Estimated by a model fitted to DFT

Crystal; Functional; Remark; Ideal work of separation (W_sep) [J m⁻²]
I4/mmm SnF4(001) on Fm-3m SrF2(111); surrogate r²SCAN+rVV10; -; 0.2
TiO2(101) [I41/amd]/Cu2GeS3(010) interface; surrogate r²SCAN+rVV10; -; 1
TiB2(10-12)/FeAl3Si2(100) interface; surrogate r²SCAN+rVV10; -; 3.4
SrCaSi(001)/NaBr(100) interface; surrogate r²SCAN+rVV10; -; 0.5
Yb(111)/GaP(110) interface; surrogate r²SCAN+rVV10; this method failed a lab check: work of separation; 1.7
ThCu2P2(0001)/TlInSe2(100) interface; surrogate r²SCAN+rVV10; -; 0.6
ZrRh3(100)/Ta3N5(001) interface; surrogate r²SCAN+rVV10; this method failed a lab check: work of separation; 3
ZrB2(10-11)/Cu(110) interface; surrogate r²SCAN+rVV10; -; 3.3
Ti2AlN(0001)/SrGeTeO6(11-20) interface; surrogate r²SCAN+rVV10; this method failed a lab check: work of separation; 5.5
Ge(100)/In4Se3(010) interface; surrogate r²SCAN+rVV10; -; 0.8
Pd3Te2(021)/LuPd(100) interface; surrogate r²SCAN+rVV10; -; 3.7
Fe(100)/Hf3AlN(021) interface; surrogate r²SCAN+rVV10; -; 4.8